Estimated by a model fitted to DFT

NiSi(001)/Ir2P(111) stack; estimated r2SCAN+rVV10; ideal work of separation (W_sep) 3.5 J m⁻²
LaPb3(110)/Ni3Ge(110) stack; estimated r2SCAN+rVV10; ideal work of separation (W_sep) 3.1 J m⁻²
Ti2O3(11-20)/Ti2O(01-11) stack; estimated r2SCAN+rVV10; ideal work of separation (W_sep) 2.6 J m⁻²
Nb5Se4(100)/BeS(110) stack; estimated r2SCAN+rVV10 (remark: this method failed a lab check: work of separation); ideal work of separation (W_sep) 0.7 J m⁻²
P4/mmm BaNb4O6(001) on Cmcm CrB(111); estimated r2SCAN+rVV10; ideal work of separation (W_sep) 2 J m⁻²
I4/mmm Pt2Si(112) on Pmmn Cu3Ge(100); estimated r2SCAN+rVV10; ideal work of separation (W_sep) 2.6 J m⁻²
Ca(111) on RuSi(110) (caesium chloride structure); estimated r2SCAN+rVV10 (remark: this method has passed no lab check, and failed one on pairs that react); separation work 2.2 J m⁻²
Ba2BiSbO6(10-14)/LaLuO3(001) stack; estimated r2SCAN+rVV10; ideal work of separation (W_sep) 2.4 J m⁻²
PtTe2(0001)/LaSeF(0001) stack; estimated r2SCAN+rVV10 (remark: this method failed a lab check: work of separation); ideal work of separation (W_sep) 0.5 J m⁻²
RuAs2(001)/Rb2O(111) stack; estimated r2SCAN+rVV10; ideal work of separation (W_sep) 0.5 J m⁻²
Hf(0001) on Ti-ended Ti5Si3(0001) (Mn5Si3 structure); estimated r2SCAN+rVV10 (remark: this method has passed no lab check, and failed one on pairs that react); separation work 3.3 J m⁻²
TiAl3(101)/Ca(100) stack; estimated r2SCAN+rVV10; ideal work of separation (W_sep) 1.9 J m⁻²